Surrogate-model predictions

[estimated r2SCAN+rVV10] YOF(0001)/Ba(110) interface (remark: this method failed a lab check: a work of adhesion's change between two substrates): work of separation = 0.5 J/m²
[estimated r2SCAN+rVV10] Fm-3m Co(111) on P63/m Si3N4(10-10) (remark: this method failed a lab check: work of separation): work of separation = 2.4 J/m²